Estimated by a model fitted to DFT

Crystal, System, Functional, Binding energy of the complex for neutral pair from neutral constituents (isolated defects minus complex) [eV]
diamond-cubic Ge, substitutional carbon dopant adjacent to a substitutional zinc dopant, surrogate hybrid DFT (HSE06), 0.4